Rough figures, taken from calculations and perturbed at random

| compound | space group | case | theory | remark | result |
|---|---|---|---|---|---|
| monoclinic zirconia | - | N–Ge complex (N_O–Ge_Zr) | approximate HSE06 | - | trap level Et − Ev (+/-) 2.27 eV |
| rutile tin dioxide | No. 136 | diffusion of Sn-site Hf via Sn vacancies, 4- charge state | approximate r2SCAN | r2SCAN's barrier changed by -0.36 eV from the smaller supercell to the larger, so it may not be converged in the cell's size | Em along [0 0 1] 3.55 eV |
| diamond-cubic silicon | No. 227 | interstitial Zr (Zr_i) diffusion, neutral charge state, unpaired electrons: 2 | approximate HSE06 | At the lowest form or the saddle a carrier is only weakly bound, and spreads over much of the supercell | 3D migration energy barrier Em 2.58 eV |
| alpha-quartz SiO2 | P3221 | Zr on Si's site next to Zr on Si's site | approximate HSE06 | - | trap level Et − Ev (+/0) 0.76 eV |